Approximate values from a learned model for materials that may not exist (not first-principles results):

When LuFeO3 [Fm-3m] is calculated with ML-PBEsol+U, the ε_ionic is 33.1.
When Rb2Cd(TeO3)2 [R-3m] is calculated with ML-DFT (r2SCAN), the ε_ionic is 6.0.
We ran ML-r2SCAN+U and HSE06 on SrMnWO6 [P1] and found that its ε_ionic is 10.0.
When Ge2SeS3 [Pm] is calculated with ML-r2SCAN and r2SCAN+rVV10, the ε_ionic is 2.37.